| Crystal | Space group | Method | Electronic permittivity |
|---|---|---|---|
| triclinic Na₅H₇S₄O₁₈ | P-1, No. 2 | ML-r2SCAN and HSE06 | 2.2 |